Source of all values: a machine-learned model estimating the named method's output, not calculations or measurements. Some random noise has been added.

Result for a single Mn interstitial and Si at a site normally held by Te on neighbouring sites in CdTe, ML-predicted HSE06 level, binding energy (drop in energy from two distant neutral defects to one neutral pair): about 2.6 eV.
ML-predicted HSE06 defect-pair binding energy (all species neutral, positive for attraction) for a single Pt interstitial and Cu on the Ga sublattice on neighbouring sites in InGaAs2 (P-4m2): 1.12 eV.
For N at an interstitial site in the first coordination shell of one Ta atom in an interstitial position in Si (remark: all defects neutral), we find the ML-predicted HSE06 defect-defect binding energy to be 2.07 eV.
Density functional theory with ML-predicted HSE06 puts the binding energy (drop in energy from two distant neutral defects to one neutral pair) for an extra Pt atom between lattice sites and P on the Ge sublattice side by side in Ge at 1.0 eV.
Within the ML-predicted HSE06 approximation, the trap binding energy (last interstitial only, all species neutral, positive if trapped) for the Al2V complex in silicon with an interstitial Mo atom attached takes the value 2.3 eV.
For the relaxed separation energy per unit area for the Au(111)/Pd-ended delafossite-type PdCoO2(0001) stack with F at a coverage of 0.86 ML between the layers (remark: not checked against measurements), the ML-predicted r2SCAN value is 1.4 J/m2.
Entry for an interface holding 1.67 ML of B between La(001) and YF3(010) (β-YF3 structure) (remark: this method failed a lab check: a work of adhesion's change between two substrates): ML-predicted r2SCAN+rVV10 relaxed work of separation (impurity left on the energetically preferred surface) = 0.73 J/m2.
Property: defect-pair binding energy (all species neutral, positive for attraction); system: interstitial O with the Na_Ge substitutional defect as its nearest neighbour in SiGe, ordered as zinc blende (the real alloy is random); ML-predicted HSE06 value: about 2.2 eV.
The relaxed adhesion energy (work per area to split the interface, minimized over which surface keeps the impurity) for C54-type TiSi2(111) coated with CoAl(110), with 6.7 atoms/nm² of Al at the boundary (remark: this method has passed no lab check, and failed one on pairs that react), according to ML-predicted r2SCAN+rVV10, is 2.89 J/m2.
For reference, the ML-predicted r2SCAN interfacial work of separation for an overlayer of Ag(111) on Zr-ended ZrB2(0001) (aluminium diboride structure) with 0.44 ML of N at the buried interface (remark: not checked against measurements) is about 1.3 J/m².
